Task: estimate the ML-r2SCAN meta-GGA result for BaRh2Ga6 in P-31m.
Answer: plasma frequency 3.9 eV

Task: estimate the ML-r2SCAN meta-GGA result for Ag2Pd9Sb in P4/mmm.
Answer: plasma frequency 3.9 eV

Task: estimate the ML-r2SCAN meta-GGA result for Ga4Mg2La in Immm.
Answer: plasma frequency 4.1 eV

Task: estimate the ML-r2SCAN meta-GGA result for Zn3Au4Pd in R-3m.
Answer: plasma frequency 7.7 eV

Q: What does ML-r2SCAN meta-GGA give for AlScZr2Hf2Si3 in P6_3/mmc?
A: The plasma frequency is 2.7 eV.

Q: What does ML-r2SCAN meta-GGA give for SnAg4Co17Al3Zr2 in P4/nmm?
A: The plasma frequency is 3.3 eV.

Task: estimate the ML-r2SCAN meta-GGA result for Sn6FeY2 in Cmmm.
Answer: plasma frequency 3.5 eV

Q: What does ML-r²SCAN+rVV10 give for Bi3Sr3Ca2 in P6_3/mcm?
A: The plasma frequency is 0.7 eV.

Q: What does ML-r2SCAN meta-GGA give for LaCoPAs in P4/nmm?
A: The plasma frequency is 3.9 eV.

Task: estimate the ML-r2SCAN meta-GGA result for Al3Zn5Sc2 in P-4m2.
Answer: plasma frequency 4.7 eV

Q: What does ML-r²SCAN+rVV10 give for SnScBa2S5 in Cmc2_1?
A: The plasma frequency is 1.9 eV.

Task: estimate the ML-r²SCAN+rVV10 result for GaAlCa2Sb2 in P3m1.
Answer: plasma frequency 1.1 eV

Task: estimate the ML-r²SCAN+rVV10 result for Bi17Ni3In6Sc2 in I-42m.
Answer: plasma frequency 3.0 eV

Q: What does ML-r2SCAN meta-GGA give for GaRu2Ti in I4mm?
A: The plasma frequency is 4.3 eV.

Q: What does ML-r2SCAN meta-GGA give for ScV2Ni2BW2 in P4/mmm?
A: The plasma frequency is 2.8 eV.

Q: What does ML-r2SCAN meta-GGA give for Ga9Ir2Ba in P6/mmm?
A: The plasma frequency is 3.1 eV.

Task: estimate the ML-r2SCAN meta-GGA result for MnCoGa in P-6m2.
Answer: plasma frequency 5.2 eV

Task: estimate the ML-r2SCAN meta-GGA result for RuHfSc in Amm2.
Answer: plasma frequency 3.3 eV

Task: estimate the ML-r²SCAN, from the Fermi surface result for Pt4Rh4Ti in Cm.
Answer: directionally averaged Drude plasma energy 4.1 eV

Task: estimate the ML-r2SCAN meta-GGA result for Pd2Cu2Fe3In3Zr5 in P-3m1.
Answer: plasma frequency 2.2 eV

Task: estimate the ML-r2SCAN meta-GGA result for Ag9Zn7AlY6 in Amm2.
Answer: plasma frequency 3.5 eV

Q: What does ML-r2SCAN meta-GGA give for Pd6Sr2Sb3 in P-62m?
A: The plasma frequency is 2.9 eV.

Task: estimate the ML-r2SCAN meta-GGA result for Al6ThBaSi14 in I4.
Answer: plasma frequency 2.9 eV

Q: What does ML-r2SCAN meta-GGA give for In5Ca4La2 in Fmmm?
A: The plasma frequency is 2.7 eV.